According to ML-r²SCAN, Nb5VMo4 in P4/mmm has a formation energy from the elements of -0.08 eV per atom. At the ML-r2SCAN+rVV10 level, K2AgBiS4 in Fddd shows a formation energy from the elements of -0.64 eV per atom. At the ML-r2SCAN+rVV10 level, the cubic SnTe(111)/rhombohedral Bi2Te3(0001) interface (remark: this method failed a lab check) shows a work of separation W_sep of 0.36 J/m2. At the ML-r²SCAN level, RbYSiO4 in P21/m shows a m_h* of 4.1 m₀. According to ML-r²SCAN, the Sr–Zn antisite pair in SrZnO2 in P3m1 (charge: 0) has a formation energy of a pair of neighbouring anti-site defects of 1.43 eV. According to ML-r2SCAN+rVV10, monolayer antimonene on Pt(110) has an unrelaxed work of adhesion of 3.27 J/m2. According to ML-r²SCAN, BaLaMg7Pd7 in P-6m2 has an estimated energy band gap of 0.00 eV. At the ML-r2SCAN+U level, Ra2AlMoO6 in C2/m shows a formation energy from the elements of -2.85 eV per atom.